# Machine-learning estimates for real and hypothetical materials (not calculations)

When V<sub>3</sub>Si(211) in Pm-3n is calculated with an ML model of the study of adsorption in HSE06 (starting from r²SCAN+rVV10's structures), the HSE06 adsorption energy of H is -1.25 eV. We ran ML-r²SCAN+rVV10 on Ca2H3B5O11 in C2 and found that its bulk modulus is 104 GPa. When MgAl<sub>2</sub>Zr<sub>7</sub>N<sub>11</sub> in Cm is calculated with ML-r²SCAN, the estimated energy band gap is 0.00 eV. We ran ML-r²SCAN on Rb<sub>2</sub>U<sub>2</sub>O<sub>7</sub> in P2<sub>1</sub>/c and found that its static dielectric constant κ is 12.4. We ran ML-GGA-PBEsol on InMo<sub>2</sub>O<sub>7</sub>F in P2/c and found that its estimated energy band gap is 2.43 eV. We ran ML-r²SCAN0 on LiCaSb in P-62m and found that its static dielectric constant κ is 15.0. When the Hg<sub>0.5</sub>Cd<sub>0.5</sub>S–In<sub>0.375</sub>Al<sub>0.5625</sub>Ga<sub>0.0625</sub>As<sub>0.9375</sub>P<sub>0.0625</sub> heterointerface, strained to InP (001) is calculated with ML-HSE06+SOC (remark: this method failed a lab check), the conduction band offset (In<sub>0.375</sub>Al<sub>0.5625</sub>Ga<sub>0.0625</sub>As<sub>0.9375</sub>P<sub>0.0625</sub> relative to Hg<sub>0.5</sub>Cd<sub>0.5</sub>S) is 1.06 eV. We ran ML-r²SCAN+rVV10 with HSE06 band edges on P-3m1 Ta2C(0001) on I4/mmm Sr2ZnN2(110) (remark: this method failed a lab check) and found that its n-type Schottky barrier is 0.02 eV. When interstitial Ca in CaSnGe4O10 in P4/mmm (in the growth that favours it most) is calculated with ML-r²SCAN with HSE06 band edges (remark: further charges may be stable), the defect formation enthalpy with the Fermi energy at midgap is 2.91 eV. We ran ML-r²SCAN on Tl3Sn4PtPb4 in Pm and found that its estimated energy band gap is 0.00 eV. We ran ML-r²SCAN on Ba<sub>2</sub>PdCu(10-11) in R3m and found that its electron work function is 2.34 eV. When the neutral Ba vacancy in Ba<sub>9</sub>Po<sub>2</sub>Te<sub>4</sub>Se<sub>6</sub> in P-1 (Ba-rich) is calculated with ML-r²SCAN+rVV10, the defect formation enthalpy ΔH<sub>f</sub> is 6.35 eV. We ran ML-r²SCAN on BaMn2O3 in P-4 (at 300 K) and found that its κ<sub>lat</sub> without phonon-isotope scattering is 2.57 W m⁻¹ K⁻¹. We ran ML-r²SCAN on Ta<sub>3</sub>Zn<sub>4</sub>Mo in P4/mmm and found that its enthalpy of formation is 0.00 eV/atom. When ZrTa<sub>2</sub>N in P4/nmm is calculated with ML-r²SCAN, the shear modulus G is 80 GPa. We ran ML-BEEF-vdW, on RPBE's structures on Ca<sub>7</sub>Al<sub>10</sub>(11-23) in R-3m and found that its energy of adsorption E<sub>ad</sub> of oxygen at the BEEF-vdW level is -2.58 eV.